All values below are estimates from a machine-learned model of what the named method would give, not calculations or measurements. Some random noise has been added.

Estimated work of separation (relaxed, with the impurity staying on whichever surface gives the lower energy) for the Os(0001)/β-YF3-type YF3(001) stack with 6.9 atoms of O per square nanometre between the layers (remark: not checked against measurements) (ML-predicted r2SCAN): about 0.40 J/m².
The ML-predicted r2SCAN data give the work of separation (relaxed, with the impurity staying on whichever surface gives the lower energy) for SiC(10-10) (4H structure) coated with Rh(001), with 8.6e14 O atoms per square centimetre at the boundary (remark: not checked against measurements) as 2.1 J/m².
For the impurity-modified work of separation of Sc-ended ScB2(0001) (aluminium diboride structure) coated with Sn(100), with 1.4e15 H atoms per square centimetre at the boundary (remark: this method has passed no lab check, and failed one on pairs that react), ML-predicted r2SCAN+rVV10 yields 0.8 J/m².
[ML-predicted r2SCAN+rVV10] The relaxed interfacial work of separation for Cu(111) on anti-anatase-type Mo2N(001) with S impurities at 1.2e15 cm⁻² trapped beneath the film (remark: this method has passed no lab check, and failed one on pairs that react) is 1.8 J/m2.
If you need the relaxed work of adhesion for an overlayer of NiAl(110) on Ta2C(01-11) (anti-CdI2 structure) with 4.3e14 Cr atoms per square centimetre at the buried interface (remark: not checked against measurements), ML-predicted r2SCAN gives 2.6 J/m².
Q: What is the ML-predicted r2SCAN+rVV10 relaxed work of adhesion for a layer of Nb(110) on a substrate of rock salt-type HfN(110) with O at 11.0 atoms per nm² sandwiched between them (remark: this method has passed no lab check, and failed one on pairs that react)? A: about 2.8 J/m2.
For a system consisting of Pt(111) bonded to MgGa2O4(001) (spinel structure) with B at 0.38 monolayer coverage in between (remark: not checked against measurements), the ML-predicted r2SCAN separation energy per unit area (after relaxation, impurity kept on the side that minimizes the energy) is 1.4 J/m².
Checked the ML-predicted r2SCAN+rVV10 relaxed work of separation (impurity left on the energetically preferred surface) for an interface holding an amount of S equivalent to 0.62 ML between Cu(001) and MoB(112) (α-MoB structure) (remark: this method has passed no lab check, and failed one on pairs that react) and got about 1.6 J/m2.
The work of separation after relaxation that ML-predicted r2SCAN+rVV10 assigns to the TiAl(101)/BeAl2O4(101) (olivine structure) interface after the addition of Cl at 3.5 atoms per nm² (remark: this method failed a lab check: a work of adhesion's change between two substrates) is about 0.5 J/m².
The predicted relaxed work of separation (impurity left on the energetically preferred surface) for the Pb(111)/X1 oxyorthosilicate-type La2SiO5(100) interface after the addition of B at a dose of 1.1e15 cm^-2 (remark: this method failed a lab check: a work of adhesion's change between two substrates), using ML-predicted r2SCAN+rVV10, is 0.62 J/m².
